Machine-learning estimates, not calculations

We ran ML-r2SCAN+rVV10 on Fm-3m LiF (100) on top of P42/mnm FeF2 (001) and found that its ideal work of separation is 0.7 J/m².